Calculated results with some random noise added

1. sapphire (Al2O3), Cu–Ga defect pair (Cu(i)–Ga(Al)): approximate hybrid DFT (HSE06) triple donor level (2+/3+) below E_c 7.06 eV
2. monoclinic HfO2 (space group P21/c), Ba on Hf's site next to Sn on Hf's site: approximate hybrid DFT (HSE06) (remark: the host may rearrange around Ba_Hf–Sn_Hf(+1); a lower state of Ba_Hf–Sn_Hf(+1) may be missing; the host may rearrange around Ba_Hf–Sn_Hf(0)) donor level (0/+) below E_c 5.12 eV
3. beta-Si3N4 (space group P63/m), C on Si's site next to Mg on Si's site: approximate hybrid DFT (HSE06) acceptor level (-/0) below E_c 3.99 eV
4. diamond cubic Si, Mn–Au defect pair (Mn(i)–Au(Si)): approximate hybrid DFT (HSE06) acceptor level (-/0) below E_c 0.36 eV
5. cubic Y2O3, Ca–Ca defect pair (Ca(Y)–Ca(Y)): approximate hybrid DFT (HSE06) transition level (2-/0) below E_c 4.59 eV